| Compound | Space group | Functional | Highest infrared intensity among the vibrational modes [km/mol] |
|---|---|---|---|
| Ga$_4$O$_{11}$Y$_4$ | P1, no. 1 | ML-DFT (r2SCAN) | 1575 |